Surrogate-model predictions

{"formula": "4H-silicon carbide", "case": "Y dopant on a Si site complexed with an Al dopant on a C site (YSi–AlC)", "xc": "ML-hybrid DFT (HSE06)", "Eb (Al_C[-] + Y_Si[-] ⇌ (Al_C-Y_Si)[2-], positive = bound) [eV]": -0.71}
{"formula": "o-hafnium oxide", "sg": "Pca2₁", "case": "O interstitial complexed with an In dopant on a Hf site (Oᵢ–In_Hf)", "xc": "ML-hybrid DFT (HSE06)", "remark": "shallow levels aren't counted", "E(3-/-) - E_VBM [eV]": 2.47}
{"formula": "magnesium oxide", "sg": "Fm3̄m", "case": "interstitial H atom complexed with an interstitial Cu atom (Hᵢ–Cuᵢ)", "xc": "surrogate hybrid DFT (HSE06)", "remark": "shallow levels aren't counted", "E(0/2+) - E_VBM [eV]": 4.21}
{"formula": "zircon (ZrSiO₄)", "case": "Li dopant on a Zr site complexed with a Li dopant on a Si site (LiZr–LiSi)", "xc": "ML-predicted hybrid DFT (HSE06)", "Eb (Li_Si[0] + Li_Zr[3-] ⇌ (Li_Si-Li_Zr)[3-], positive = bound) [eV]": 1.12}